# Surrogate-model predictions

formula & symmetry & system & method & remark & result \\
\hline
ScPt3 on AlGaAs2(001) & - & - & ML-r²SCAN with HSE06 band edges & this method failed a lab check & φBn 0.8 eV \\
La2MnZr & Fm-3m, cubic & (110) surface plane & ML-DFT-r2SCAN & - & surface energy σ 0.8 J m⁻² \\
3C-Ag & - & dilute Si impurity & ML-DFT-r2SCAN & - & E_sol relative to the pure solute element 0.9 eV \\
Ca3Cu3S4 & C2221 & - & ML-DFT-r2SCAN & - & static dielectric constant 16 \\
Ba2GaPdIn6 & Immm & (101) surface & ML-DFT-r2SCAN & - & work function 3.4 eV \\
Be2SnGeN4 & P21/m & - & ML-DFT-r2SCAN & - & ε∞ (r2SCAN) 5.4 \\
interface of β-Al0.5In0.25Ga1.25O3 with β-AlInxGa1−xO3 (x = 0.25), pseudomorphic on β-Al1.25In0.25Ga0.5O3(−201) & - & - & an ML model of a dielectric-dependent hybrid + SOC & this method failed a lab check & conduction-band offset (second layer minus the first layer) 0.4 eV \\
LiGa6As9 & F-43m, cubic & - & ML-DFT-r2SCAN & - & Drude plasma energy ħΩ_p 2.4 eV \\
amorphous HfO2/crystalline ZrAlN2 interface, with 7 O/nm² at the interface & - & - & ML-DFT-r2SCAN & a learned potential made the glass; this method failed a lab check & Φm,eff 4.9 eV \\
Sc on amorphous ZrO2 with 2 O/nm² between them & - & - & ML-DFT-r2SCAN & a learned potential made the glass; this method failed a lab check & Φm,eff 3.5 eV \\
ScTi6Ga6FeCu & P-3m1, trigonal & - & ML-DFT-r2SCAN & - & shear modulus 67 GPa \\
BaCa2Lu4Sc2O12 & Fd-3m & - & ML-DFT-r2SCAN & - & shear modulus 71 GPa \\
glassy Al$_{0.57}$La$_{0.31}$Lu$_{0.12}$O$_x$ & - & - & ML-r²SCAN with HSE06's shift & a learned potential made the glass; this method failed a lab check & estimated optical band gap Eg from the Tauc plot 5.8 eV \\
Ti2SiO5 & Imm2, orthorhombic & (110) surface plane, from the bulk band edges & ML-DFT-HSE06 & - & VBM depth below vacuum 5.0 eV \\
bilayer NiSiTe3 & - & - & ML-r²SCAN+rVV10 & this method failed a lab check & separation work 0.32 J m⁻² \\
Fe2Mn3Zn & P-3m1, trigonal & - & ML-DFT-r2SCAN & - & compression modulus 112 GPa \\